Neural-network predictions for known or invented materials:

RhGe on InAlAs2(001)
functional: ML-r2SCAN
interface energy: 0.94 J/m²

Co3Ba on amorphous SiO2
functional: ML-r2SCAN
remark: a learned potential made the glass; this method failed a lab check
effective work function: 2.89 eV

RhBi/AlP (001) metal-semiconductor junction
functional: ML-r2SCAN
interface energy: 0.63 J/m²

francium yttrium sulfide (FrY5S8) (C2/m, No. 12), single Y ↔ S site swap, charge: 0
functional: ML-r²SCAN+rVV10
energy to exchange two nearby atoms: 8.30 eV

cubic TaN (100) deposited on tetragonal Pb2ZrTiO6 (100) [perovskite (110)]
functional: ML-r²SCAN+rVV10
remark: this method failed a lab check
work of separation: 2.43 J/m²

orthorhombic In4Se3 (100) deposited on tetragonal CuGaS2 (101), coincidence cell 2
functional: ML-r²SCAN+rVV10
remark: this method failed a lab check
work of separation: 0.68 J/m²

W-terminated WC (0001) covered by Sr (001)
functional: ML-r²SCAN+rVV10
remark: this method failed a lab check
work of separation: 1.75 J/m²

CaTh3Se4 (P21/m)
functional: ML-r2SCAN
estimated band gap: 0.00 eV

SrCa4O5 (R-3m)
functional: ML-r²SCAN+rVV10
hole mass: 1.64 m_e

TiSi (001) covered by Ta (110)
functional: ML-r²SCAN+rVV10
remark: this method failed a lab check
work of separation: 4.01 J/m²

Ga4Al3EuB2O15 (P1, No. 1)
functional: ML-HSE06
estimated band gap: 2.97 eV

TaS3 (2L)
functional: ML-r²SCAN+rVV10
remark: this method failed a lab check
work of separation: 0.345 J/m²

amorphous Ge18Se22S60 (at.%)
functional: an ML model of a learned potential
density: 2.71 g/cm³

CaPdTe (P63/mmc)
functional: ML-r2SCAN
shear modulus: 21.8 GPa

ErH2/GaN (000-1) metal-semiconductor junction
functional: ML-r2SCAN
interface energy: 0.59 J/m²

amorphous Ge18Si13Te69
functional: ML-r²SCAN+D3
remark: a learned potential made the glass
formation energy: 0.05 eV/atom

amorphous Nb62Ti15Hf13Ba10 oxide
functional: ML-r²SCAN with HSE06's shift
remark: a learned potential made the glass; this method failed a lab check
estimated Tauc gap: 4.24 eV

amorphous Si66Sb26Ca8 oxide
functional: ML-r²SCAN with HSE06's shift
remark: a learned potential made the glass; this method failed a lab check
estimated Tauc gap: 4.53 eV

AlCdSbSe (R3m, No. 160), V_Se^{×}, Se-rich
functional: ML-r2SCAN
defect formation energy: 3.28 eV

calcium lanthanum molybdenum oxide (Ca2LaMoO6) (P2_1/c, No. 14)
functional: ML-r²SCAN+U
hole mass: 5.6 m_e

Hg4Te3S(11-21) surface (P3m1, No. 156)
functional: ML-r²SCAN+rVV10
surface energy: 0.26 J/m²

Mg(0001) on SrO(110) (rock salt structure)
functional: ML-r²SCAN+rVV10
remark: this method failed a lab check
work of separation: 1.23 J/m²

cubic TaN (100)/tetragonal Sr2ZnN2 (001) stack, coincidence cell 2
functional: ML-r²SCAN+rVV10 with HSE06 band edges
remark: this method failed a lab check
electron barrier: 0.83 eV

potassium niobium molybdenum selenide (KNbMo2Se6) (P-3m1, No. 164)
functional: ML-r2SCAN
electronic permittivity by r2SCAN: 11.1